Task: estimate the ML-r2SCAN meta-GGA result for Mo5P4 (I4/m).
Answer: elastic shear modulus 112 GPa